Machine-learning estimates, not calculations

C [Fd-3m], interstitial Pt atoms with charge +1, diamond-cubic by ML-r2SCAN => kinetic barrier to long-range diffusion 3.59 eV
Y2O3 [Ia-3], Cl migration by the vacancy mechanism, bixbyite, on O's site, paired with a vacancy of O, charge +3 by ML-predicted r2SCAN => migration energy 1.77 eV
fluorite CaF2, interstitial Sb atoms with charge -1 by surrogate r2SCAN => migration barrier 0.79 eV
SiO2 [P3221], Lu atom at an interstitial site with charge +3, α-quartz by ML-r2SCAN => activation energy for migration 0.67 eV
SiC [F-43m], Lu(i)(+3), 3C by ML-predicted r2SCAN => hopping barrier for long-range diffusion 2.76 eV
HfZrO4, Ca(i) in the +2 charge state, ordered ferroelectric by ML-estimated HSE06 => migration barrier 2.12 eV
hexagonal BeO [P6<sub>3</sub>mc], interstitial vanadium diffusion, wurtzite, charge state +5 by ML-hybrid DFT (HSE06) => migration barrier 2.6 eV
Al2O3, interstitial Mo atom, q = 0, corundum by ML-r2SCAN => migration energy 2.47 eV
litharge-type SnO, interstitial Ba carrying total charge +2 by surrogate r2SCAN => migration barrier 0.76 eV
Sc2O3 [Ia-3], interstitial Zr in the +2 charge state, bixbyite by estimated r2SCAN => hopping barrier for long-range diffusion 2.08 eV
ZnSe [F-43m], interstitially diffusing Sn, q = 0, zinc-blende by ML-predicted r2SCAN => migration barrier 0.72 eV
ZnTe [F-43m], migration of interstitial Ga, zinc-blende, charge -1 by ML-HSE06 => long-range migration barrier 0.85 eV
La2O3 [P-3m1], Nb migration by the interstitial mechanism, hexagonal, charge +1 by ML-estimated r2SCAN => hopping barrier for long-range diffusion 1.47 eV
AlAs, interstitial N atoms carrying total charge +1, zinc-blende by ML-HSE06 => rate-limiting migration barrier 1.77 eV
BAs [F-43m], -3 state of Li substituting B and migrating via a B vacancy, zinc-blende by estimated HSE06 => migration barrier 3.7 eV
monoclinic ZrO2, Mn on Zr moving with a neighbouring V_Zr, q = -1 by ML-estimated r2SCAN => diffusion barrier 2.91 eV